# Estimates from a network trained on simulations (not first-principles results)

1. Te in Ta at 450 K: ML-r2SCAN meta-GGA ΔG$_{seg}$ (bulk → GB) -0.97 eV